Estimated by a model fitted to DFT

ML-HSE predicts that boron on the yttrium site neighboring zinc on the yttrium site in cubic Y2O3 (remark: shallow levels aren't counted) has a (+1/0) level relative to the valence band maximum of 1.15 eV.
ML-HSE predicts that boron on the zirconium site neighboring interstitial oxygen in m-ZrO2 (remark: shallow levels aren't counted) has a (+1/0) level relative to the valence band maximum of 1.4 eV.
ML-predicted HSE gives an interstitial copper atom neighboring an interstitial nickel atom in HfO2 [Pca21, No. 29] (remark: shallow levels aren't counted) a (−2/−3) level relative to the valence band maximum of 5.46 eV.
ML-HSE gives arsenic on the nitrogen site neighboring an interstitial fluorine atom in GaN (remark: shallow levels aren't counted) a (+1/−1) level relative to the valence band maximum of 1.25 eV.